Mn₂Ta₅(11-20) surface in P6₃/mmc by ML-r²SCAN => work function φ 4.0 eV